## GaF3(10-14)/AgTaF6(102) interface
ML-r²SCAN+rVV10 results
remark: this method failed a lab check
work of separation: 1.06 J m⁻²

## LaMg(110)/InSb(111)B interface, coincidence cell 2
ML-r²SCAN+rVV10 results
remark: this method failed a lab check
work of separation: 1.99 J m⁻²

## In2Se3(10-10)/Si(100) interface, coincidence cell 2
ML-r²SCAN+rVV10 results
remark: this method failed a lab check
work of separation: 1.32 J m⁻²

## Ho(0001)/RbYS2(10-14) interface
ML-r²SCAN+rVV10 results
remark: this method failed a lab check
work of separation: 1.01 J m⁻²

## cubic CdS(100)/BaHI(001) interface
ML-r²SCAN+rVV10 results
remark: this method failed a lab check
work of separation: 0.42 J m⁻²

## ZrRh3(110)/HfSiO4(101) interface
ML-r²SCAN+rVV10 results
remark: this method failed a lab check
work of separation: 2.16 J m⁻²

## Y5Ge3(10-10)/KLaTe2(10-11) interface
ML-r²SCAN+rVV10 results
remark: this method failed a lab check
work of separation: 1.14 J m⁻²

## PbS(111)/PtSb(10-10) interface
ML-r²SCAN+rVV10 results
remark: this method failed a lab check
work of separation: 0.52 J m⁻²

## P63/mmc MoS2(0001) on 4H SiC(0001)A
ML-r²SCAN+rVV10 results
remark: this method failed a lab check
work of separation: 0.93 J m⁻²

## YGe(001)/Hf5Al3N(10-10) interface, coincidence cell 3
ML-r²SCAN+rVV10 results
remark: this method failed a lab check
work of separation: 2.30 J m⁻²

## hexagonal C(0001)/GaS(0001) interface
ML-r²SCAN+rVV10 results
remark: this method failed a lab check
work of separation: 0.28 J m⁻²

## GdNbO4(010)/HfS2(0001) interface
ML-r²SCAN+rVV10 results
remark: this method failed a lab check
work of separation: 0.37 J m⁻²

## C2 Ni5Ge3(100) on P63/mmc Ru(0001)
ML-r²SCAN+rVV10 results
remark: this method failed a lab check
work of separation: 4.14 J m⁻²

## BeF2(10-11)/PtSb(10-10) interface
ML-r²SCAN+rVV10 results
remark: this method failed a lab check
work of separation: 0.37 J m⁻²

## ThTe(110)/BaCu4S3(021) interface
ML-r²SCAN+rVV10 results
remark: this method failed a lab check
work of separation: 1.73 J m⁻²

## ZrH2(101)/ZnSnP2(110) interface
ML-r²SCAN+rVV10 results
remark: this method failed a lab check
work of separation: 1.52 J m⁻²

## Cu3TaTe4(100)/BaO2(001) interface
ML-r²SCAN+rVV10 results
remark: this method failed a lab check
work of separation: 0.57 J m⁻²

## Ti(10-11)/MgSiAs2(100) interface
ML-r²SCAN+rVV10 results
remark: this method failed a lab check
work of separation: 3.11 J m⁻²

## ZnSnF6(01-12)/InAs(110) interface
ML-r²SCAN+rVV10 results
remark: this method failed a lab check
work of separation: 0.45 J m⁻²

## Y2C(0001)/Bi2TeO6(010) interface
ML-r²SCAN+rVV10 results
remark: this method failed a lab check
work of separation: 5.05 J m⁻²

## HfS2(0001)/Cu(110) interface, coincidence cell 3
ML-r²SCAN+rVV10 results
remark: this method failed a lab check
work of separation: 1.17 J m⁻²

## LaP(100)/Cu(100) interface, coincidence cell 2
ML-r²SCAN+rVV10 results
remark: this method failed a lab check
work of separation: 1.82 J m⁻²

## GdNbO4(010)/YNiSb(110) interface
ML-r²SCAN+rVV10 results
remark: this method failed a lab check
work of separation: 1.07 J m⁻²

## Lu(10-10)/ZrSiO4(110) interface
ML-r²SCAN+rVV10 results
remark: this method failed a lab check
work of separation: 2.01 J m⁻²